Estimates, from a fitted model

ML-estimated fundamental gap [eV]:
RbDy2PdSe4 (space group Cmcm) 1.18
SnPbC2 1.06
InSb2O4Cl (space group C2/m) 2.86
Ga4FeSb2S10 1.86
K2RuF6 2.29
La4Fe(SbTe5)2 0.20
CsNbTm2O6 4.03
FeGa<sub>2.8</sub>Al<sub>0.2</sub> 0.40
Na<sub>2</sub>In<sub>2</sub>Si<sub>0.9</sub>Sn<sub>0.1</sub>S<sub>6</sub> 3.22
Tb<sub>0.1</sub>Er<sub>0.9</sub>Ni<sub>0.96</sub>Sb 0.18
Rb2MgGe3Se8 2.15
RbSm<sub>2</sub>Ag<sub>2.9</sub>Tl<sub>0.1</sub>Se<sub>5</sub> 1.63
RbPrSm<sub>4</sub>O<sub>8</sub> 4.71
Cs9Na3Y2Mo6O27 4.12
Pb<sub>0.77</sub>Sr<sub>0.23</sub>S 1.25
EuZnSiS<sub>4</sub> 2.69
Ba<sub>0.3</sub>In<sub>0.7</sub>P<sub>0.7</sub>S<sub>0.3</sub> 1.48
Rb<sub>6</sub>Nb<sub>4</sub>S<sub>25</sub> (space group C2/c, no. 15) 1.98
La<sub>5</sub>Cu<sub>6.33</sub>S<sub>6.79</sub>Mn<sub>0.21</sub>O<sub>4</sub> 1.97
Cs<sub>2</sub>Ni<sub>3</sub>S<sub>4</sub> (space group Fmmm, no. 69) 1.41
C0.7Be0.3 (space group Fd-3m) 3.03
Cs<sub>2</sub>Ag<sub>2</sub>GeSe<sub>4</sub> 2.25
Ba<sub>0.98</sub>Ge<sub>0.02</sub>Se 3.38
As<sub>0.97</sub>P<sub>0.03</sub>SI 2.06
Yb(SbO<sub>2</sub>)<sub>2</sub> 2.37
K<sub>1.15</sub>Rb<sub>0.1</sub>Bi<sub>7.25</sub>Pb<sub>3.5</sub>Se<sub>15</sub> 0.47
Fe<sub>2</sub>Cu<sub>2</sub>Sb<sub>2</sub>S<sub>3</sub>Cl<sub>8</sub> 1.64
LiK<sub>3</sub>TiTe<sub>4</sub> 1.77
Ag<sub>4</sub>Bi<sub>3</sub>S<sub>4</sub> 0.70
Co<sub>0.06</sub>Ni<sub>0.94</sub>As<sub>2</sub>O<sub>6</sub> 3.31
TlAuO<sub>3</sub> 1.94
RbEuBr3 2.96